Rough figures, taken from calculations and perturbed at random

At the approximate hybrid DFT (HSE06) level, a defect pair of a magnesium atom occupying a boron lattice site and a beryllium atom occupying a boron lattice site (Mg_B–Be_B) in c-boron nitride shows an E_b (Be_B[−] + Mg_B[−] ⇌ (Be_B–Mg_B)[2−], positive means attraction) of -1.2 eV. At the approximate hybrid DFT (HSE06) level, a defect pair of a lithium interstitial defect and a carbon atom occupying an oxygen lattice site (Liᵢ–C_O) in m-hafnium(IV) oxide (remark: C_O–Li_i(+5) may not be converged) shows an E_b (C_O[4+] + Liᵢ[+] ⇌ (C_O–Liᵢ)[5+], positive means attraction) of -0.66 eV. At the approximate hybrid DFT (HSE06) level, Al on La's site next to Zr on La's site in hexagonal La2O3 (P-3m1) (remark: the host may rearrange around Al_La–Zr_La(+2)) shows an E_b (Fermi level at the host's own trapped hole's level, positive means attraction) of -0.07 eV. At the approximate hybrid DFT (HSE06) level, a defect pair of a vacant silicon site and a vacant germanium site (Va_Si–Va_Ge) in zinc-blende Si₀.₅Ge₀.₅ (F4̄3m, No. 216) (ordered alloy phase) (remark: v_Ge–v_Si can rearrange into a lower defect; v_Ge(-2) can rearrange into a lower defect) shows an E_b (Va_Ge[2−] + Va_Si[−] ⇌ (Va_Ge–Va_Si)[3−], positive means attraction) of 1.82 eV. According to approximate hybrid DFT (HSE06), a defect pair of a fluorine atom occupying a nitrogen lattice site and an arsenic atom occupying a nitrogen lattice site (F_N–As_N) in GaN (gallium mononitride) has an E_b (neutral defects, positive means attraction) of 1.39 eV. At the approximate hybrid DFT (HSE06) level, a defect pair of a lithium atom occupying a zinc lattice site and a chlorine atom occupying an oxygen lattice site (Li_Zn–Cl_O) in ZnO (zinc monoxide) (remark: a level of Li_Zn(0) may be missing; Li_Zn probably holds its hole too weakly here) shows an E_b (neutral defects, positive means attraction) of 3.49 eV. At the approximate hybrid DFT (HSE06) level, Y on Al's site next to a vacancy of Al in α-Al2O3 (R-3c) (remark: the host may rearrange around Y_Al–v_Al(+3); Y_Al–v_Al can rearrange into a lower defect; v_Al(+3) can rearrange into a lower defect; the host may rearrange around v_Al(+3); v_Al can rearrange into a lower defect) shows an E_b (E_F at the VBM, positive means attraction) of 0.65 eV. At the approximate hybrid DFT (HSE06) level, B on C's site next to interstitial H in 3C-SiC (F-43m) shows an ε(+/0) − E_v of 0.29 eV. According to approximate hybrid DFT (HSE06), La on Zr's site next to Si on Hf's site in HfZrO4 (Pc) (an ordered alloy) has an E_b (La_Zr[−] + Si_Hf[0] ⇌ (La_Zr–Si_Hf)[−], positive means attraction) of 0.31 eV. According to approximate DFT (r2SCAN), Mg migration by the interstitial mechanism in SnO2 (P42/mnm) (rutile, charge +2) has a barrier to migration in the [0 0 1] direction of 0.04 eV. At the approximate hybrid DFT (HSE06) level, a defect pair of a vacant aluminum site and a gallium atom occupying an aluminum lattice site (Va_Al–Ga_Al) in AlN (aluminium nitride) (remark: Ga_Al–v_Al can rearrange into a lower defect) shows an ε(2−/3−) − E_v of 3.31 eV. At the approximate hybrid DFT (HSE06) level, a defect pair of a strontium atom occupying a zirconium lattice site and a nitrogen atom occupying an oxygen lattice site (Sr_Zr–N_O) in monoclinic zirconium(IV) oxide (P2₁/c, No. 14) shows an E_b (E_F at the CBM, positive means attraction) of -0.7 eV.